Predictions of a model fitted to DFT for possibly hypothetical materials (not simulated directly):

When SrYSeO$_{6}$ (No. 5) (300 K) is calculated with ML-r²SCAN+U, the isotopically pure lattice thermal conductivity is 3.4 W/(m K).

When ZrNi$_{2}$H (No. 5) is calculated with ML-r2SCAN, the bulk modulus is 171 GPa.

We ran an ML model of a dielectric-dependent hybrid + SOC on NaTa0.25Nb0.75O3/KTaO3 on SrTiO3(001) (remark: this method failed a lab check) and found that its electron barrier from the first layer into the second is 0.18 eV.

We ran ML-r²SCAN with HSE06 band edges on the point defect Mg$_{In}$ in InAl$_{3}$N$_{4}$ (No. 8) (remark: further charges may be stable) and found that its transition level above valence band (0/-1) is 0.76 eV.

When melt-quenched amorphous Ge$_{6}$Te$_{35}$Se$_{55}$S$_{4}$ (at.%) is calculated with ML-r2SCAN (remark: a learned potential made the glass), the static dielectric constant is 18.2.

We ran ML-r²SCAN+rVV10 on P42/mbc SeO2(100) on I4/m Nb5Te4(110) (remark: this method failed a lab check) and found that its work of separation is 0.68 J/m².

We ran ML-HSE06 on Y16Te10Pt3S21 (P63mc) and found that its estimated band gap is 0.99 eV.

We ran ML-r2SCAN on a-Ta$_{72}$P$_{28}$ (at.%) (remark: a learned potential made the glass) and found that its density is 13.93 g/cm³.

When the (10-10) surface of BaSrGe4 (P-3m1) is calculated with ML-r2SCAN, the surface energy is 0.67 J/m2.

When IrSi on InGaP2(110) is calculated with ML-r2SCAN, the interface energy is 1.22 J/m².

When Nb$_{6}$Si$_{7}$As$_{5}$ (No. 22) is calculated with ML-r2SCAN, the formation energy is -0.52 eV/atom.

We ran ML-r2SCAN on Ba3LaHf2O9 (P-3m1) and found that its estimated band gap is 0.00 eV.

When melt-quenched amorphous (SiO$_{2}$)$_{0.824}$(Al$_{2}$O$_{3}$)$_{0.106}$(La$_{2}$O$_{3}$)$_{0.071}$ is calculated with ML-r2SCAN (remark: a learned potential made the glass), the formation energy is -3.05 eV/atom.

When Ga2SiTe (P-4m2) is calculated with ML-r2SCAN, the shear modulus is 36.5 GPa.

When melt-quenched amorphous Ta$_{86}$N$_{6}$H$_{8}$ (at.%, 2.368 g/cm3) is calculated with ML-r2SCAN (remark: a learned potential made the glass), the static dielectric constant is 17.5.

We ran ML-PBEsol on Ti16Ge5O12 (P-6m2) and found that its estimated band gap is 0.00 eV.

We ran ML-r2SCAN on Ba$_{2}$NpO$_{5}$ (No. 15) and found that its mean electron effective mass is 4.7 m_e.

We ran an ML model of a dielectric-dependent hybrid + SOC on the Na$_{0.5}$Ag$_{0.5}$NbO$_{3}$–SrHfO$_{3}$ heterointerface, pseudomorphic on PbTiO$_{3}$(001) (remark: this method failed a lab check) and found that its electron barrier from the first layer into the second is 2.78 eV.

When melt-quenched amorphous Al$_{0.38}$La$_{0.34}$Hf$_{0.28}$O$_{1.152}$N$_{0.325}$ is calculated with ML-r²SCAN+rVV10 (remark: a learned potential made the glass), the Young's modulus is 112 GPa.

We ran ML-HSE06 + SOC on the SiGe (Ge fraction 0.65625)–SiGe (Ge fraction 0.3125) heterointerface, pseudomorphic on Si(001) (remark: this method failed a lab check) and found that its electron barrier from the first layer into the second is -0.13 eV.

When yttrium scandate (No. 148) is calculated with ML-HSE06, the estimated band gap is 6.30 eV.

We ran ML-r²SCAN with hybrid band edges on amorphous Si0.8Ga0.2O1.38N0.35 on GaN (remark: a learned potential made the glass; this method failed a lab check) and found that its electron barrier is 2.86 eV.

We ran an ML model of a dielectric-dependent hybrid + SOC on the β-Al$_{0.25}$In$_{0.5}$Ga$_{1.25}$O$_{3}$–β-Al$_{1.5}$In$_{0.25}$Ga$_{0.25}$O$_{3}$ heterointerface, pseudomorphic on β-Al$_{1.5}$In$_{0.5}$O$_{3}$($\bar{2}$01) (remark: this method failed a lab check) and found that its electron barrier from the first layer into the second is 0.99 eV.

We ran ML-HSE06 on MgZr$_{4}$S$_{8}$ (No. 12) and found that its estimated band gap is 0.00 eV.